ML estimates (not simulated directly)

CuAl(001) on top of RbCaF<sub>3</sub>(100) by ML-r2SCAN+rVV10 with HSE06 band edges (remark: this method failed a lab check) → electron Schottky barrier 2.23 eV